Mg4Sc2Ag3Pt3 (Fm-3m) / ML-DFT-r2SCAN / E_form -0.65 eV atom⁻¹
dichromium pentoxide (No. 2) / ML-DFT-HSE06 / E_form -1.73 eV atom⁻¹
Cs6Tl2TaNbO6F6 (Amm2) / ML-r2SCAN+rVV10 / E_form -2.72 eV atom⁻¹
EuB2S4 (No. 66) / ML-DFT-r2SCAN / E_form -1.11 eV atom⁻¹
Y2Pt4ZnAl3 (No. 115) / ML-DFT-r2SCAN / E_form -1.12 eV atom⁻¹
ZrBe5GaCu4 (No. 113) / ML-DFT-r2SCAN / E_form -0.20 eV atom⁻¹
MgZn3CdAg2S6 (No. 141) / ML-rev-vdW-DF2 / E_form -0.66 eV atom⁻¹
Ti2Sn3As2PbO13 (No. 87) / ML-r2SCAN+rVV10 / E_form -2.01 eV atom⁻¹